{"compound": "c-BN(110) with a V3Sn overlayer", "method": "ML-r²SCAN", "energy per unit interface area [J/m²]": 3.18}
{"compound": "K on SiGe(001)", "method": "ML-r²SCAN", "energy per unit interface area [J/m²]": 0.16}
{"compound": "3C-SiC(100) with a LaGe overlayer", "method": "ML-r²SCAN", "energy per unit interface area [J/m²]": 1.64}
{"compound": "ZnSe(001) with an AuSb2 overlayer", "method": "ML-r²SCAN", "energy per unit interface area [J/m²]": 0.75}